Predictions of a model fitted to DFT:

[an ML model of the study of a defect (r2SCAN, against HSE06's band edges)] BeGeAsP (space group Cc), Na on Be's site (remark: further charges may be stable): mid-gap defect formation energy in the most favourable chemical-potential limit = 2.3 eV
[ML-r2SCAN, quasi-harmonic to first order] CaNiSi3 (space group I4mm): r2SCAN-calculated average linear thermal expansivity at T = 300 K = 13 ppm/°C
[ML-r2SCAN+rVV10] C3F6BrNaN2 (space group P21/c): effective mass of a hole (m*_h) = 12 m_e
[ML-r2SCAN+rVV10] VN (100)/HfSe2 monolayer contact: unrelaxed work of adhesion = 0.6 J/m^2
[ML-HSE06 hybrid DFT] sodium zinc orthosilicate (space group R3m): predicted energy band gap = 4.6 eV
[ML-r2SCAN+rVV10 with HSE06 band edges] I41/amd Mg2NF (001)/Fm-3m LuN (100) stack: valence band offset (Mg2NF relative to LuN) = -1.2 eV
[ML-r2SCAN meta-GGA] sillenite PbBi12O20: electronic contribution to the dielectric constant = 5.8
[ML-r2SCAN meta-GGA] ZrPtCo (space group Imma), (031) surface plane: work function = 4.1 eV
[ML-HSE06 hybrid DFT] spodiosite-type Ca2CrO4Cl: predicted energy band gap = 2.4 eV
[ML-r2SCAN meta-GGA] Ga2TaO3 (space group Pm), (100) surface: work function = 4.3 eV
[ML-r2SCAN meta-GGA] Ba3Ru8Tl (space group R3m), neutral vacancy on the Ba sublattice, under barium-rich conditions: formation enthalpy = 1.3 eV
[ML-HSE06 hybrid DFT] C12H8P8 (space group P-1): predicted energy band gap = 2.9 eV